Estimated by a model fitted to DFT

We ran ML-predicted HSE06 on the N_C-Cr_i pair in 4H-SiC and found that its binding energy (positive if they attract) (N_C(+1) + Cr_i(+2) → N_C–Cr_i(+3)) is -1.02 eV.

When a nearest-neighbor pair of an extra, interstitial H atom and a Sn_Ge substitution in quartz-type GeO2 is calculated with ML-predicted HSE06, the neutral-state association energy is 0.33 eV.

When the nearest-neighbour pair of the Fe-on-Ga substitution and a single Ga atom replacing N in wurtzite GaN [P63mc] is calculated with surrogate HSE06, the binding energy (positive if they attract) (Fe_Ga(0) + Ga_N(-1) → Fe_Ga–Ga_N(-1)) is 1.32 eV.

When a hydrogen interstitial beside a chromium interstitial in wurtzite ZnO is calculated with ML-predicted HSE06, the binding energy evaluated at mid-gap is -0.47 eV.

We ran ML-estimated HSE06 on Zn replacing a Mo atom beside substitutional Ti on the Mo sublattice in 2H-MoS2 [P63/mmc] and found that its binding energy (positive if they attract) (Fermi level at the conduction band's bottom) is -1.56 eV.

We ran ML-predicted HSE06 on the Hf_In-Mo_In pair in zinc-blende InP and found that its binding energy in the neutral charge state is 0.4 eV.

When the Be_Sc substitutional defect with one Al atom in place of a host Sc atom as its nearest neighbour in bixbyite Sc2O3 is calculated with estimated HSE06, the energy gain upon Al_Sc(0) + Be_Sc(0) → Al_Sc–Be_Sc(0) is 0.36 eV.

We ran ML-predicted HSE06 on Cl on As's site next to I on As's site in zinc-blende GaAs [F-43m] and found that its binding energy (positive if they attract) (Fermi level at mid-gap) is -0.2 eV.

When Nb on In's site next to W on Ga's site in crystalline InGaZnO4, with Ga and Zn ordered in rows is calculated with surrogate HSE06, the binding energy (positive if they attract) (Nb_In(+2) + W_Ga(+2) → Nb_In–W_Ga(+4)) is -0.94 eV.

We ran ML-predicted HSE06 on scandium in place of one silicon atom next to an iron interstitial in α-quartz SiO2 and found that its neutral complex dissociation energy is 4.51 eV.

We ran ML-predicted HSE06 on one W atom in place of a host Hf atom immediately neighbouring Re occupying one Zr site in HfZrO4 [Pc] (an ordered alloy) and found that its complex binding energy with E_F at the host's own trapped hole's level is -0.47 eV.

We ran ML-predicted HSE06 on the Ca-on-Al substitution with a single Mn interstitial as its nearest neighbour in wurtzite AlN and found that its neutral complex dissociation energy is 3.21 eV.

When the Sc_Zr-Mn_i pair in monoclinic ZrO2 is calculated with ML-estimated HSE06, the binding energy with pair and constituents neutral is 3.4 eV.

When a nearest-neighbor pair of a Co atom at an interstitial site and Lu in place of one Hf atom in monoclinic HfO2 [P21/c] is calculated with ML-estimated HSE06, the Fermi-level-dependent binding energy at the host's own trapped hole's level is 0.43 eV.

We ran ML-HSE06 on S on O's site next to interstitial H in bixbyite In2O3 and found that its binding energy (positive if they attract) (S_O(0) + H_i(+1) → S_O–H_i(+1)) is 0.15 eV.

We ran estimated HSE06 on substitutional Sc on the Y site immediately neighbouring interstitial Y in cubic Y2O3 [Ia-3] and found that its binding energy (attraction positive) for Sc_Y(-1) + Y_i(0) → Sc_Y–Y_i(-1) is 1 eV.

We ran ML-predicted HSE06 on Si on F's site next to interstitial F in CaF2 [Fm-3m] and found that its fixed-charge binding energy (q = +2) is 3.72 eV.

When the Al_Zn-W_Zn pair in zinc-blende ZnSe is calculated with estimated HSE06, the binding energy (positive if they attract) (between neutral defects) is 0.57 eV.

We ran ML-HSE06 on carbon at an oxygen site beside beryllium in place of one lanthanum atom in hexagonal La2O3 and found that its binding energy (positive if they attract) (Be_La(-1) + C_O(+2) → Be_La–C_O(+1)) is 2.33 eV.

We ran ML-predicted HSE06 on S on O's site next to S on O's site in tetragonal SrTiO3 and found that its binding energy for S_O(+4) + S_O(+4) → S_O–S_O(+8) is 0.12 eV.

When I on Sb's site next to Li on Ga's site in zinc-blende GaSb is calculated with estimated HSE06, the binding energy of the 0 complex is 1.38 eV.

When the nearest-neighbour pair of the Ge monovacancy and interstitial Cu in alpha-Ge is calculated with surrogate HSE06, the binding energy of the pair in charge state -3 is 1.71 eV.

We ran estimated HSE06 on Mg on Ga's site next to Ti on Ga's site in In0.5Ga0.5As, with In and Ga in alternate (001) planes (the real alloy is mostly random) and found that its neutral complex dissociation energy is 0.91 eV.

When the Li_Ga-F_i complex in β-Ga2O3 is calculated with ML-estimated HSE06, the binding energy with the Fermi level at mid-gap is 0.24 eV.

When the Sc-on-Al substitution next to one Sr atom in place of a host Al atom in θ-Al2O3 is calculated with ML-estimated HSE06, the association energy for Sc_Al(0) + Sr_Al(+1) → Sc_Al–Sr_Al(+1) is 0.19 eV.

We ran estimated HSE06 on a beryllium atom occupying a carbon site beside substitutional beryllium on the carbon sublattice in diamond (C) and found that its binding energy (attraction positive) for Be_C(0) + Be_C(+1) → Be_C–Be_C(+1) is 4.34 eV.

We ran estimated HSE06 on Pd on Si's site next to interstitial Cl in silicon and found that its binding energy (positive if they attract) (between neutral defects) is 1.47 eV.

We ran ML-estimated HSE06 on the In_Sn-Y_Sn complex in alpha-SnO and found that its neutral binding energy is 0.85 eV.

When a V_Si vacancy beside Fe at a Si site in orthorhombic Si2N2O is calculated with surrogate HSE06, the binding energy (positive if they attract) (Fe_Si(-1) + v_Si(-3) → Fe_Si–v_Si(-4)) is -0.91 eV.

When the Hf_Zn-Sn_Zn complex in zinc-blende ZnS [F-43m] is calculated with ML-HSE06, the defect-pair binding energy for Hf_Zn(0) + Sn_Zn(0) + e⁻ → Hf_Zn–Sn_Zn(-1) is 0.7 eV.

We ran ML-predicted HSE06 on the N_O-Sc_Sn pair in rutile SnO2 and found that its equilibrium binding energy at the conduction band's bottom is -0.47 eV.

When the first-neighbour pair formed by Ti on the Al sublattice and Ag on the Al sublattice in rhombohedral LaAlO3 is calculated with surrogate HSE06, the fixed-charge binding energy for Ag_Al(+1) + Ti_Al(+1) → Ag_Al–Ti_Al(+2) is 0.04 eV.